Estimated by a model fitted to DFT

We ran estimated r2SCAN+rVV10 on P213 RhSi(110) on Pnma SrNbO3(100) and found that its work of separation W_sep is 2.33 J/m². When cubic MgAu (100)/α-Ga (111) is calculated with estimated r2SCAN+rVV10, the work of separation W_sep is 1.81 J/m². When F-43m TiPtGe(110) on Ama2 Sr2GeSe4(100) is calculated with estimated r2SCAN+rVV10, the work of separation W_sep is 1.13 J/m². When tetragonal CoSn2 (110)/CaCu5-type ThIr5 (0001) is calculated with estimated r2SCAN+rVV10, the work of separation W_sep is 4.26 J/m². When rutile IrO2 (110)/cubic AuZn (100) is calculated with estimated r2SCAN+rVV10, the work of separation W_sep is 3.27 J/m². When cubic LaNi2 (110)/cuprite Cu2O (110) is calculated with estimated r2SCAN+rVV10 (remark: this method failed a lab check: work of separation), the work of separation W_sep is 3.26 J/m². We ran estimated r2SCAN+rVV10 on tetragonal K2MgH4 (001)/tetragonal LaOBr (001) and found that its work of separation W_sep is 0.21 J/m². When TiN(001) on In2O3(11−20) (corundum structure) is calculated with estimated r2SCAN+rVV10 (remark: this method failed a lab check: a work of adhesion's change between two substrates), the work of separation W_sep is 1.92 J/m². When hexagonal NiSb (10-11)/α-MoB (001) is calculated with estimated r2SCAN+rVV10, the work of separation W_sep is 2.98 J/m². When monoclinic Pt3Si (10-1)/cubic NaCl (110) is calculated with estimated r2SCAN+rVV10 (remark: this method failed a lab check: work of separation), the work of separation W_sep is 0.73 J/m². When R-3m PtCoO2(0001) on P63/mmc Zr2InN(0001) is calculated with estimated r2SCAN+rVV10, the work of separation W_sep is 7.11 J/m². We ran estimated r2SCAN+rVV10 on Pbcn V2C(010) on Pm-3n V3Sb(110) and found that its work of separation W_sep is 6.15 J/m². When cubic LaZn (100)/orthorhombic SrSn (001) is calculated with estimated r2SCAN+rVV10, the work of separation W_sep is 1.43 J/m². We ran estimated r2SCAN+rVV10 on rocksaline MgMoN2 (10-10)/rhombohedral GeTe (11-20) and found that its work of separation W_sep is 1.28 J/m². When hexagonal WC (10-10)/tetragonal Rb2HgO2 (001) is calculated with estimated r2SCAN+rVV10 (remark: this method failed a lab check: work of separation), the work of separation W_sep is 0.42 J/m². When a Bi (0001)/Ni2Si (101) stack is calculated with estimated r2SCAN+rVV10 (remark: this method has passed no lab check, and failed one on pairs that react), the work of separation W_sep is 1.48 J/m². We ran estimated r2SCAN+rVV10 on C15 YRh2 (110)/pyrite-type PdAs2 (110) and found that its work of separation W_sep is 3.02 J/m². We ran estimated r2SCAN+rVV10 on R-3m MoB2(10-14) on P6/mmm YbSi2(10-11) and found that its work of separation W_sep is 2.56 J/m². When trigonal NiTe2 (0001)/trigonal AgScSe2 (0001) is calculated with estimated r2SCAN+rVV10 (remark: this method failed a lab check: work of separation), the work of separation W_sep is 0.84 J/m². We ran estimated r2SCAN+rVV10 on trigonal SiTe2 (01-11)/rutile RuO2 (110) and found that its work of separation W_sep is 1.38 J/m². We ran estimated r2SCAN+rVV10 on R-3m Bi(01-12) on P6/mmm SrAg5(0001) and found that its work of separation W_sep is 1.37 J/m². When a TiN (001)/Si-ended Ti3SiC2 (0001) stack is calculated with estimated r2SCAN+rVV10 (remark: this method has passed no lab check, and failed one on pairs that react), the work of separation W_sep is 1.8 J/m². We ran estimated r2SCAN+rVV10 on R-3m PtCoO2(01-12) on Pm-3m NbO(110) and found that its work of separation W_sep is 2.5 J/m². We ran estimated r2SCAN+rVV10 on cubic DyH2 (111)/hexagonal Ru (0001) and found that its work of separation W_sep is 3.06 J/m².